formula  functional  remark  Young's modulus [GPa]
amorphous Nb90Hf10 oxide  ML-r2SCAN+rVV10  a learned potential made the glass  70
amorphous Ge27S42Te31  ML-r2SCAN+rVV10  a learned potential made the glass  18
a-Fe83B8Ni6W3  ML-r2SCAN meta-GGA  a learned potential made the glass; the modulus is about 15% above a fully relaxed glass's  153
non-crystalline Ni65N20Cr15  ML-r2SCAN meta-GGA  a learned potential made the glass; the modulus is about 15% above a fully relaxed glass's  123
amorphous Hf77Si23 oxynitride with 20% N  ML-r2SCAN+rVV10  a learned potential made the glass  141
amorphous B38Si32P30 oxide  ML-r2SCAN+rVV10  a learned potential made the glass  48
non-crystalline S45Ge28Sb14Se13  ML-r2SCAN+rVV10  a learned potential made the glass  22
non-crystalline Se62In29Ge9  ML-r2SCAN+rVV10  a learned potential made the glass  30